| crystal | symmetry | case | functional | remark | result |
|---|---|---|---|---|---|
| Sr3InAs3 | Pnma | - | ML-r2SCAN+rVV10 | - | isotopically pure average lattice thermal conductivity at 300 K (r2SCAN, BTE) 1.62 W/(m K) |
| amorphous Ge28S24Te48 | - | - | ML-r2SCAN with HSE06's shift | a learned potential made the glass; this method failed a lab check | estimated Tauc gap energy ET 0.77 eV |
| cubic Ge (100)/tetragonal CuInSe2 (110) | - | - | ML-r2SCAN+rVV10 with HSE06 band edges | - | valence band offset Ev(Ge) − Ev(CuInSe2) 0.79 eV |
| CdSiAsP | I212121 | (110) surface | ML-r²SCAN | - | surface energy γ 0.71 J m⁻² |